Estimates, from a fitted model

Likewise, ZnCr$_{2}$Te$_{4}$ possesses an ML-estimated high-frequency dielectric constant of 12.1.
% Cs$_{2}$AgGdCl$_{6}$: ML-estimated formation enthalpy = -2.19 eV/atom
<!-- Ta$_{11}$Fe$_{2}$Se$_{8}$ ML-estimated thermal conductivity λ: 3.38 W/(m K) -->